Estimates, from a fitted model

Columns: ML-estimated effective electron mass [m0]; ML-estimated formation enthalpy [eV/atom]; ML-estimated static dielectric constant; ML-estimated thermal conductivity [W/m·K]; ML-estimated melting point T_m [K]
FeTe0.8Se0.2, 1.5 -0.18 17.5 2.58 1214
KBr0.97Cl0.03 (Fm-3m), 0.42 -2.05 4.80 2.97 982
Mg0.4Zn0.6O, 0.33 -2.32 7.4 17.6 2126
NdBiS3, 0.37 -1.34 40.7 0.73 1410
LiS, 0.63 -1.14 9.3 2.45 924
Bi2SeO, 0.14 -0.68 135 0.78 972
ordered Al0.5Ga0.5Sb, 0.10 -0.25 13.8 17.8 1034
Ge0.95Se0.95S0.05, 0.26 -0.28 21.7 1.55 846
Ga2GeS (I-42d), 0.09 -0.43 14.9 4.05 944
Ce2Be3In6S15, 2.5 -1.17 15.4 1.22 1394
Rb6KNb3Br18, 3.3 -1.62 7.8 0.438 873
Na1.16In1.18As0.0198Sb0.6402O4, 0.32 -1.90 11.9 3.73 1636